Estimates for ideal, clean interfaces

Compound & Method & Remark & Result \\
\hline
Fm-3m TiC(100) on P63/mmc YCuO2(11-22) & surrogate r2SCAN+rVV10 & this method failed a lab check: work of separation & ideal work of separation (W$_{sep}$) 1.27 J/m^2 \\
La(111)–B-terminated W$_{2}$B(001) interface & surrogate r2SCAN+rVV10 & this method has passed no lab check, and failed one on pairs that react & separation work 3.06 J/m^2 \\
R-3m Bi2Te3(0001) on P-3m1 Nd2O3(0001) & surrogate r2SCAN+rVV10 & - & ideal work of separation (W$_{sep}$) 0.29 J/m^2 \\
C15 YPt$_{2}$(100)/bcc K(111) & surrogate r2SCAN+rVV10 & - & ideal work of separation (W$_{sep}$) 1.22 J/m^2 \\